Ag4Nb2O7 (space group P-1) by ML-HSE06, on the structure from r2SCAN => electronic contribution to the relative permittivity at the HSE06 level 4.98
trigonal PtSeS (space group P3m1) by ML-r2SCAN and r2SCAN+rVV10 => ε∞ 19.1
monoclinic VPO5 (space group Cc) by ML-r2SCAN meta-GGA => ion-clamped dielectric constant (r²SCAN) 4.14
triclinic ordered Mg1.5Zn1.5Sc2O6 (space group P1) by ML-HSE06 hybrid DFT => ε∞ 3.65
trigonal francium hafnium fluoride (Fr2HfF6) (space group P-3m1) by ML-r2SCAN meta-GGA => ε∞ 2.32
tetragonal ZnCu2GeSe4 (space group I-42m) by ML-r2SCAN meta-GGA => ion-clamped dielectric constant (r²SCAN) 11.6
monoclinic lithium niobium oxide (Li5NbO5) (space group C2/m) by ML-r2SCAN meta-GGA => ion-clamped dielectric constant (r²SCAN) 3.66
monoclinic ordered Cs2Sn0.5Ge0.5Se3 (space group C2/m) by ML-r2SCAN meta-GGA => ε∞ 3.97
trigonal ordered Mg0.5Zn0.5Se0.5S0.5 (space group P3m1) by ML-r2SCAN and r2SCAN+rVV10 => ε∞ 4.89
monoclinic Sr6TeSe3S2 (space group C2/m) by ML-r2SCAN and r2SCAN+rVV10 => ε∞ 4.75
monoclinic yttrium vanadium iodide (YVI5) (space group P2/c) by ML-r2SCAN+U+rVV10 and HSE06 => ε∞ 4.13
monoclinic bismuth titanium oxide (Bi2Ti3O9) (space group Cc) by ML-HSE06 hybrid DFT => ε∞ 5.75
K2AlHF4 (space group P4/mmm) by ML-r2SCAN meta-GGA => ε∞ 2.07
ScNbO4 (space group Pnc2) by ML-r2SCAN meta-GGA => ε∞ 4.98
orthorhombic silver magnesium aluminum sulfide (AgMg2AlS4) (space group Cmmm) by ML-HSE06 hybrid DFT => ε∞ 5.75
monoclinic SbI2Cl (space group P21) by ML-r2SCAN meta-GGA => ε∞ 4.96
trigonal barium nickel niobium oxide (Ba3NiNb2O9) (space group P-3m1) by ML-HSE06 hybrid DFT => ε∞ 4.55
CsScVBr6 (space group P312) by ML-HSE06 hybrid DFT => ε∞ 3.02
monoclinic SbAsSeS2 (space group P21/c) by ML-r2SCAN meta-GGA => ion-clamped dielectric constant (r²SCAN) 8.2
orthorhombic potassium iron molybdenum fluoride (K3FeMoF9) (space group Cmcm) by ML-HSE06 hybrid DFT => ε∞ 2.21
Mg(HF2)2 (space group Fddd) by ML-HSE06 hybrid DFT => ε∞ 1.88
monoclinic PtCd2Nd2BaO7 (space group P21/m) by ML-r2SCAN meta-GGA => ε∞ 5.14
cubic B7AsO12 (space group P213) by ML-HSE06 hybrid DFT => ε∞ 2.25
orthorhombic potassium copper hydride (KCuH3) (space group C222) by ML-r2SCAN meta-GGA => ion-clamped dielectric constant (r²SCAN) 4.20
monoclinic Zn3SeS2 (space group Cc) by ML-r2SCAN meta-GGA => ε∞ 5.77
monoclinic Zn3V2Sr4Ba10O26 (space group P21/c) by ML-HSE06 hybrid DFT => ε∞ 3.68
rhombohedral scandium chromium gallium nitride (Sc2Cr2Ga5N9) (space group R-3m) by ML-HSE06 hybrid DFT => ε∞ 6.81
orthorhombic cesium samarium manganese selenide (CsSmMnSe3) (space group Cmcm) by ML-r2SCAN+rVV10 and HSE06 => ε∞ 4.92
orthorhombic barium vanadium oxide (BaV2O6) (space group Pbam) by ML-r2SCAN meta-GGA => ion-clamped dielectric constant (r²SCAN) 4.94
P2Te2O9 (space group Cc) by ML-r2SCAN meta-GGA => ion-clamped dielectric constant (r²SCAN) 3.67
monoclinic magnesium chromium bismuth sulfide (Mg3Cr2Bi2S9) (space group P21/c) by ML-r2SCAN and r2SCAN+rVV10 => ε∞ 8.1
trigonal Sm2O2Te (space group P-3m1) by ML-r2SCAN meta-GGA => ε∞ 6.03